Machine-learning estimates (not calculations)

We ran ML-r²SCAN with HSE06 band edges on Ti_Hf in ordered Ti0.125Hf0.875O2 [Immm, no. 71] (in the growth that favours it most) (remark: further charges may be stable) and found that its formation energy E_f of the defect with charge 0 for a Fermi level at the top of the valence band is 0.36 eV.

When KTbS2 [Fd-3m, no. 227] is calculated with ML-r²SCAN, of the electrons alone, at long wavelengths, the optical birefringence is 0.044.